Machine-learning estimates, not calculations

ML-estimated HSE predicts that Li on Si's site next to a vacancy of O in α-quartz SiO2 (P3221) has a binding energy of the complex (positive = bound) for Li_Si (q = 0) + V_O (q = +2) ⇌ (Li_Si–V_O) (q = +2) of 2.98 eV. estimated HSE gives the vacancy–Cu complex (V_Hf–Cu_i) in monoclinic HfO2 a binding energy of the complex (positive = bound) for neutral pair from neutral constituents of 6.87 eV. surrogate HSE predicts that the Nb–Ti complex (Nb_Zr–Ti_Zr) in monoclinic ZrO2 has a binding energy of the complex (positive = bound) for Nb_Zr (q = 0) + Ti_Zr (q = -1) ⇌ (Nb_Zr–Ti_Zr) (q = -1) of 0.07 eV. estimated r²SCAN gives vacancy-assisted diffusion of substitutional Ni on Ga sites in β-Ga2O3 (C2/m, no. 12) (q=-2) a migration barrier of 2.53 eV. estimated HSE gives the C–Cu complex (C_S–Cu_W) in 2H-WS2 a binding energy of the complex (positive = bound) for C_S (q = -1) + Cu_W (q = -1) ⇌ (C_S–Cu_W) (q = -2) of 0.23 eV. surrogate HSE gives the B–Hf complex (B_Mg–Hf_Mg) in MgO (Fm-3m, no. 225) (remark: shallow levels aren't counted) a triple donor level (2+/3+) above Ev of 4.77 eV. surrogate HSE gives Be on Si's site next to Ga on C's site in 3C-SiC (F-43m) (remark: shallow levels aren't counted) a double acceptor level (2-/-) above Ev of 2.19 eV. surrogate HSE gives the F–O complex (F_i–O_i) in ordered Hf0.5Zr0.5O2 (Pc, no. 7) (compositionally ordered alloy) (remark: shallow levels aren't counted) a double donor level (+/2+) above Ev of 0.71 eV. ML-HSE predicts that Zn migration by the interstitial mechanism in Al2O3 (R-3c) (corundum, charge 0) has a migration barrier of 1.5 eV. ML-r²SCAN predicts that vacancy-assisted diffusion of substitutional O on As sites in zinc blende GaAs (F-43m, no. 216) (q=+2) has a migration barrier of 2.56 eV. ML-predicted r²SCAN gives Pt hopping between interstitial positions in wurtzite ZnO (P6_3mc, no. 186) (q=+2) a migration barrier of 1.16 eV. estimated r²SCAN predicts that Zr hopping between interstitial positions in zinc blende InP (F-43m, no. 216) (q=0) has a migration barrier of 1.34 eV. ML-predicted HSE predicts that I migration by the vacancy mechanism in AlN (P63mc) (wurtzite, on N's site, paired with a vacancy of N, charge +3) has a migration barrier of 4.65 eV. surrogate HSE gives Sc on Ga's site next to a vacancy of Sb in zinc-blende GaSb (F-43m) a binding energy of the complex (positive = bound) for Sc_Ga (q = 0) + V_Sb (q = -1) ⇌ (Sc_Ga–V_Sb) (q = -1) of 0.66 eV. ML-HSE predicts that the Sr–Y complex (Sr_B–Y_B) in h-BN (P6_3/mmc, no. 194) has a binding energy of the complex (positive = bound) for Sr_B (q = +1) + Y_B (q = +1) ⇌ (Sr_B–Y_B) (q = +2) of 1.43 eV. ML-predicted HSE predicts that the As–La complex (As_N–La_Ga) in wurtzite GaN (P6_3mc, no. 186) (remark: shallow levels aren't counted) has a donor level (0/+) above Ev of 0.77 eV. ML-HSE predicts that the Al–C complex (Al_In–C_i) in bixbyite In2O3 (Ia-3, no. 206) has a binding energy of the complex (positive = bound) for Al_In (q = 0) + C_i (q = +1) ⇌ (Al_In–C_i) (q = +1) of 0.76 eV. estimated HSE predicts that the Zn–F complex (Zn_Ge–F_i) in argutite (GeO2) has a binding energy of the complex (positive = bound) for neutral pair from neutral constituents of 1.04 eV. ML-HSE predicts that the Al–Fe complex (Al_Ti–Fe_Sr) in tetragonal SrTiO3 (I4/mcm, no. 140) (remark: shallow levels aren't counted) has an acceptor ionization energy (-/0) of 1.62 eV. ML-predicted HSE predicts that B on Si's site next to Ca on Si's site in ZrSiO4 (I41/amd) has a binding energy of the complex (positive = bound) for EF at midgap of -0.29 eV. ML-estimated HSE predicts that the Ag–Na complex (Ag_Cu–Na_Cu) in cuprite (Cu2O) has a binding energy of the complex (positive = bound) for Ag_Cu (q = +1) + Na_Cu (q = 0) ⇌ (Ag_Cu–Na_Cu) (q = +1) of 0.11 eV. surrogate HSE gives the F–W complex (F_As–W_In) in CuAu-I ordered In0.5Ga0.5As (P-4m2, no. 115) (compositionally ordered alloy) (remark: shallow levels aren't counted) a triple donor level (2+/3+) above Ev of 0.19 eV. ML-predicted HSE predicts that the Li–Li complex (Li_i–Li_i) in diamond-cubic Ge has a binding energy of the complex (positive = bound) for Li_i (q = +1) + Li_i (q = +1) + 2 e⁻ ⇌ (Li_i–Li_i) (q = 0) of 0 eV. ML-HSE predicts that the F–O complex (F_C–O_C) in diamond (C) (remark: shallow levels aren't counted) has a double donor level (+/2+) above Ev of 0.77 eV. ML-predicted HSE gives the vacancy–K complex (V_Si–K_i) in diamond cubic Si (Fd-3m, no. 227) (remark: shallow levels aren't counted) a double acceptor level (2-/-) above Ev of 1.07 eV. ML-HSE gives the P–Zn complex (P_Si–Zn_Si) in β-Si3N4 (P6_3/m, no. 176) (remark: shallow levels aren't counted) a transition level (3-/-) above Ev of 5 eV. ML-predicted HSE gives the Cu–Co complex (Cu_Ti–Co_i) in anatase TiO2 (I4_1/amd, no. 141) a binding energy of the complex (positive = bound) for neutral pair from neutral constituents of 4.82 eV. ML-predicted r²SCAN predicts that Se migration by the vacancy mechanism in La2O3 (P-3m1) (hexagonal, on O's site, paired with a vacancy of O, charge -2) has a migration barrier of 3.05 eV. estimated HSE gives the Ta–Ti complex (Ta_Cd–Ti_Cd) in zinc blende CdTe (F-43m, no. 216) (remark: shallow levels aren't counted) a transition level (+/3+) above Ev of 0.54 eV.